{"compound": "(11-20)-oriented Bi₂Mo₃Hf₃ surface", "space_group": "R32, rhombohedral", "method": "ML-r2SCAN", "surface formation energy [J m⁻²]": 1.61}